Estimated by a model fitted to DFT

| compound | system | theory | result |
|---|---|---|---|
| diamond-cubic C | migration of the Au_C–V_C pair, q=-1 | ML-predicted DFT (r2SCAN) | migration barrier 9.05 eV |
| GaN | In–Ni complex (In_Ga–Ni_i) | surrogate hybrid DFT (HSE06) | pair binding energy (neutral defects, positive means attraction) 0.11 eV |